| Compound | Symmetry | System | Theory | Remark | Result |
|---|---|---|---|---|---|
| monoclinic Ca6 O27 P6 Si1 Zn4 | C2/c, no. 15 | - | ML-DFT (r2SCAN) | - | ΔHf -2.78 eV atom⁻¹ |
| orthorhombic Ag1 Fe2 O8 Sr3 | Pmm2, no. 25 | neutral vacancy on the oxygen sublattice, O-rich | ML-DFT (r2SCAN) | - | formation energy E_f 0.61 eV |
| amorphous Zr54La21Ti13S12 oxide | - | - | ML-r2SCAN+rVV10 | a learned potential made the glass | ρ 5.17 g/cm3 |
| orthorhombic Al2 Pd1 Sn1 Y3 | Cmmm, no. 65 | - | ML-DFT (r2SCAN) | - | estimated energy gap 0.00 eV |
| Ge2SeTe | Pmc21 | F on Te's site | an ML model of the study of a defect (r2SCAN+rVV10, against HSE06's band edges) | further charges may be stable | defect formation energy at mid-gap under the most favorable growth conditions 1.19 eV |
| cubic Cd1 S4 Zn3 | P-43m, no. 215 | hydrogen in an interstitial position, in the growth that favours it most | ML-r2SCAN with HSE06 band edges | further charges may be stable | defect formation energy at mid-gap 1.68 eV |
| monoclinic Ag2 Cd1 P2 S6 | C2/c, no. 15 | at 300 K | ML-r2SCAN+rVV10 | - | lattice thermal conductivity without isotope scattering 0.99 W/(m K) |
| amorphous Si0.96Mg0.04OxNy (N/(N+O) = 0.73) | - | - | ML-r2SCAN with HSE06's shift | a learned potential made the glass; this method failed a lab check | estimated Tauc bandgap Eg 4.83 eV |
| BAs(110)/Ta3N5(110) heterojunction | - | - | ML-r2SCAN+rVV10 with HSE06 band edges | - | hole barrier from BAs into Ta3N5 1.78 eV |
| tetragonal Cu1 I4 K5 | I4/mmm, no. 139 | hydrogen in an interstitial position | an ML model of the study of a defect (r2SCAN+rVV10, against HSE06's band edges) | further charges may be stable | defect formation energy at mid-gap under the most favorable growth conditions 1.41 eV |
| amorphous Ge6Sb35Se53Te6 | - | - | ML-r2SCAN with HSE06's shift | a learned potential made the glass; this method failed a lab check | estimated Tauc bandgap Eg 1.32 eV |
| amorphous Al0.35Y0.34Sn0.31O1.655 | - | - | an ML model of a learned potential | - | ρ 4.40 g/cm3 |